Properties predicted by machine learning for possibly hypothetical materials

When TiGa4O8 (space group C2/m, #12) is calculated with ML-r2SCAN+U (remark: without LO-TO splitting), the highest optical phonon frequency at Γ is 800 cm⁻¹.
When Ba5ZnGe2P18 (space group I-4, #82) is calculated with ML-r2SCAN+rVV10, the conduction-band effective mass is 0.87 m₀.
When BaAu3Al2 (space group Cmcm) is calculated with ML-r2SCAN, the plasma frequency ωp is 3.47 eV.
When the point defect V(O)⁰ in AgSbWO6 (space group R3, #146) (O-rich) is calculated with ML-r2SCAN, the energy of formation is 2.64 eV.
We ran ML-r2SCAN+rVV10 on Te8Rh3Au3 (space group Pc) (remark: without LO-TO splitting) and found that its highest optical phonon frequency at Γ is 209 cm⁻¹.
When Cs4P2O7 (space group C2/m, #12) is calculated with ML-r2SCAN, the valence-band hole effective mass is 11.8 m₀.
We ran ML-r2SCAN+rVV10 on the Sc(0001)/1L WSe2 contact and found that its energy per unit area to separate the interface into unrelaxed slabs is 1.82 J/m².
We ran ML-r2SCAN on Na4Ca4SnAs4 (space group Cm) and found that its formation energy per atom is -0.95 eV atom⁻¹.
When strontium gallate (space group P6_322, #182) is calculated with ML-HSE06, the estimated bandgap is 4.59 eV.
We ran ML-r2SCAN on the point defect V(La)⁰ in La5Rh2Ge (space group I4/mcm, #140) (La-rich) and found that its energy of formation is 1.33 eV.
We ran ML-r2SCAN on a (10-11) slab of Mg23Ga6Bi3Rh2 (space group R-3m, #166) and found that its *NH3 adsorption energy ΔE from r2SCAN is -0.89 eV.
We ran ML-HSE06 on a learned potential's paths on Ag migration by the vacancy mechanism in AgGaSnTe4 (space group I-4) (charge: 2, path: the easiest) and found that its E_mig is 0.98 eV.
We ran ML-r2SCAN+rVV10 on melt-quenched amorphous Zn–Al–O–N (44 at.% Zn, 10.3 at.% Al, 18.3 at.% O and 27.4 at.% N) (remark: a learned potential made the glass) and found that its formation energy is -1.02 eV atom⁻¹.
When K4ZnAs2 (space group R-3m, #166) is calculated with ML-r2SCAN+rVV10, the isotropic average of the lattice thermal conductivity tensor at room temperature without isotopic disorder (phonon Boltzmann equation, r2SCAN meta-GGA) is 1.35 W/(m K).
When Mn2C (space group P-3m1, #164) is calculated with ML-r2SCAN, the average linear thermal expansivity at room temperature is 10.3 ppm/°C.
We ran ML-r2SCAN on MgAl2SiO6 (space group Pna2_1, #33) and found that its estimated bandgap is 5.65 eV.
When the (011) surface of Sr3Sb2O8 (space group C2/c) (from the bulk band edges) is calculated with ML-r2SCAN, the valence band maximum below the vacuum level is 5.50 eV.
When Zr(10-11) on ZnO(11-20) is calculated with ML-r2SCAN+rVV10 (remark: this method failed a lab check), the work of separation per unit area is 3.59 J/m².
We ran ML-HSE06+SOC on the interface of Si with Hg0.25Zn0.5Cd0.25S (substrate: Si0.875Ge0.125(001)) (remark: this method failed a lab check) and found that its CBO (Hg0.25Zn0.5Cd0.25S relative to Si) is -0.18 eV.
We ran ML-DD-r2SCANH with spin-orbit coupling on Ca12Mg5Te7S10 (space group R3m) and found that its estimated bandgap is 2.63 eV.
When a (10-10) slab of Mg2BiSbTe2 (space group P3m1, #156) is calculated with ML-r2SCAN+rVV10, the valence band maximum below the vacuum level is 4.95 eV.
We ran ML-HSE06 on Lu20SeS7 (space group I4mm, #107) and found that its estimated bandgap is 0.00 eV.
We ran ML-r2SCAN+D3 on melt-quenched amorphous GeSiAsTeS (atomic ratio Ge:Si:As:Te:S = 26:16:4:21:33) (remark: a learned potential made the glass) and found that its estimated Eg (without band tails) is 1.54 eV.
When GeBiS (space group Pnna, #52) is calculated with ML-r2SCAN+rVV10, the G is 12.6 GPa.